Estimates, from a fitted model

For each compound: ML-estimated volume per atom [Å³]; ML-estimated Young's modulus [GPa]
PtSr6O8N6H20 = 10.80, 52
copper magnesium tin selenide = 23.8, 56
HoMnB₄ = 9.61, 415
RbAlCoPbF10 = 14.25, 60
C₆Ir₂₃ = 12.65, 471
Cd₂NiB₂O₆ = 10.66, 126
Si₂H₃O₂N₃ [P2₁/c, #14] = 10.39, 54
Ca₂La₂Ni₅O₁₀ [Fmmm, #69] = 11.84, 182
KTi₂CrO₆ = 12.13, 167
YSb₂NO₈ = 13.05, 106
VCrTc₄IrO₂₁ = 14.99, 49.2
Y3AlPtSe4F6 = 18.64, 83
BaMgNiF₄ [P2₁3, #198] = 14.10, 89
Pb₂ScMoO₆ = 13.50, 120
Na₅H₃WS₄O₁₉ = 12.55, 40.7
La₅Ru₂B₆ = 17.58, 129
Ni₉Cu₂Au = 11.54, 190
GaSb₂Cl₄O₂ = 24.2, 24.8
Zr2Te = 22.8, 126
Co₂ORb₄ = 37.4, 12.8
ZrAs₂H₆O₁₀ = 11.15, 56
Na₂PdS₂O₈ = 13.66, 39.5
Sr₂AlCl₆O = 25.0, 33.2
LiBeSb₀.₉₉P₀.₀₁ [P6₃mc, #186] = 16.82, 93